Surrogate-model predictions

Mo migration by the interstitial mechanism in GeO2 (P3121) (α-quartz, charge +4) was studied in ML-estimated r2SCAN, where its hopping barrier for long-range diffusion equals 1.38 eV.

Interstitially diffusing Ba in charge state +2 in orthorhombic Si2N2O was studied in ML-r2SCAN, where its kinetic barrier to long-range diffusion equals 1.36 eV.

Within ML-predicted r2SCAN, F(Ti) diffusing via V(Ti) in TiC (rock-salt) is found to have a migration barrier of 5.01 eV.

Within ML-estimated r2SCAN, Li_Si–V_Si pair [+1] in SiC (4H) is found to have a migration enthalpy of 3.95 eV.